Machine-learning estimates, not calculations

Q: What does ML-r²SCAN+rVV10 give for the Na(110)–fluorite-structured ThO2(110) interface (remark: this method failed a lab check: a work of adhesion's change between two substrates)?
A: The W_sep is 0.53 J/m².

Task: estimate the ML-r²SCAN+rVV10 result for cubic NbO(110) on cubic SnF3(110) (remark: this method failed a lab check: work of separation).
Answer: W_sep 2.23 J/m²

Task: estimate the ML-r²SCAN+rVV10 result for orthorhombic MgTi2O5(110) on orthorhombic Si2N2O(110).
Answer: W_sep 2.07 J/m²

Q: What does ML-r²SCAN+rVV10 give for Nb(110) on PtSi(210) (MnP structure) (remark: this method has passed no lab check, and failed one on pairs that react)?
A: The W_sep is 3.56 J/m².

Q: What does ML-r²SCAN+rVV10 give for orthorhombic NiSi(001) on fcc Ac(110)?
A: The W_sep is 2.64 J/m².

Task: estimate the ML-r²SCAN+rVV10 result for tetragonal Nb5Si3(110) on rhombohedral AlF3(01-12) (remark: this method failed a lab check: work of separation).
Answer: W_sep 0.88 J/m²

Task: estimate the ML-r²SCAN+rVV10 result for the V(110)–TaN-terminated ε-Fe2N-structured Ta2N(−12−11) interface (remark: this method has passed no lab check, and failed one on pairs that react).
Answer: W_sep 4.65 J/m²

Q: What does ML-r²SCAN+rVV10 give for the Cd(0001)–thortveitite-structured Sc2Si2O7(110) interface (remark: this method failed a lab check: a work of adhesion's change between two substrates)?
A: The W_sep is 0.45 J/m².

Task: estimate the ML-r²SCAN+rVV10 result for hexagonal MoN(11-20) on cubic RbAu(110) (remark: this method failed a lab check: work of separation).
Answer: W_sep 1.3 J/m²

Q: What does ML-r²SCAN+rVV10 give for Pm-3m HfIr3(111) on Fd-3m HfW2(111)?
A: The W_sep is 6.02 J/m².

Q: What does ML-r²SCAN+rVV10 give for Cu3Au(111) on NbSi2(0001) (C40 structure) (remark: this method has passed no lab check, and failed one on pairs that react)?
A: The W_sep is 3.23 J/m².

Q: What does ML-r²SCAN+rVV10 give for fcc Pt(100) on tetragonal CuAu(101)?
A: The W_sep is 3.52 J/m².

Task: estimate the ML-r²SCAN+rVV10 result for C15 ZrW2(111) on hexagonal Ta3AlC2(0001).
Answer: W_sep 6.63 J/m²

Q: What does ML-r²SCAN+rVV10 give for tetragonal TaP(101) on hexagonal MoN(11-20)?
A: The W_sep is 3.42 J/m².

Q: What does ML-r²SCAN+rVV10 give for antiperovskite Ti3InN(110) on tetragonal PbTiO3(100) (remark: this method failed a lab check: work of separation)?
A: The W_sep is 3.47 J/m².

Q: What does ML-r²SCAN+rVV10 give for tetragonal MnPd(001) on zircon-type HfSiO4(101) (remark: this method failed a lab check: work of separation)?
A: The W_sep is 1.5 J/m².

Q: What does ML-r²SCAN+rVV10 give for MAX-phase Ti2AlN(0001) on A15 Nb3Te(110)?
A: The W_sep is 4.15 J/m².

Task: estimate the ML-r²SCAN+rVV10 result for rock-salt LiF(100) on tetragonal Ba2HfS4(101).
Answer: W_sep 0.32 J/m²

Task: estimate the ML-r²SCAN+rVV10 result for monoclinic TaTe2(20-1) on cubic LuNiSb(110) (remark: this method failed a lab check: work of separation).
Answer: W_sep 0.99 J/m²

Q: What does ML-r²SCAN+rVV10 give for P63/mmc Zn(0001) on Pm-3m LaZn(100)?
A: The W_sep is 1.99 J/m².

Q: What does ML-r²SCAN+rVV10 give for hexagonal YCu5(0001) on cubic LuPd(111)?
A: The W_sep is 3.38 J/m².

Task: estimate the ML-r²SCAN+rVV10 result for P63/mmc Ru(0001) on P-3m1 TiS2(0001) (remark: this method failed a lab check: work of separation).
Answer: W_sep 1.71 J/m²

Q: What does ML-r²SCAN+rVV10 give for the Au(001)–ZrO2(100) (polar orthorhombic hafnia type) interface (remark: this method failed a lab check: a work of adhesion's change between two substrates)?
A: The W_sep is 0.7 J/m².

Q: What does ML-r²SCAN+rVV10 give for trigonal CaMg2As2(10-11) on rhombohedral RbDyO2(10-14)?
A: The W_sep is 0.78 J/m².

Q: What does ML-r²SCAN+rVV10 give for tetragonal TaO2(100) on fcc Cu(100)?
A: The W_sep is 0.83 J/m².

Q: What does ML-r²SCAN+rVV10 give for B2 YAg(110) on zircon-type TbVO4(110) (remark: this method failed a lab check: work of separation)?
A: The W_sep is 1.93 J/m².

Q: What does ML-r²SCAN+rVV10 give for cubic LaS(100) on PbFCl-type LaSF(001) (remark: this method failed a lab check: work of separation)?
A: The W_sep is 1.49 J/m².

Q: What does ML-r²SCAN+rVV10 give for cubic Mo3Si(100) on cubic FeSi(100) (remark: this method failed a lab check: work of separation)?
A: The W_sep is 4.23 J/m².

Q: What does ML-r²SCAN+rVV10 give for the Zn(0001)–rock salt-structured NbN(110) interface (remark: this method has passed no lab check, and failed one on pairs that react)?
A: The W_sep is 2.21 J/m².

Task: estimate the ML-r²SCAN+rVV10 result for orthorhombic BaGeO3(001) on tetragonal KInTe2(211).
Answer: W_sep 0.61 J/m²

Q: What does ML-r²SCAN+rVV10 give for L10 MnPt(110) on cubic ZrRu(110)?
A: The W_sep is 4.11 J/m².

Q: What does ML-r²SCAN+rVV10 give for rhombohedral Ba2NF(10-14) on hexagonal MoSe2(0001)?
A: The W_sep is 0.54 J/m².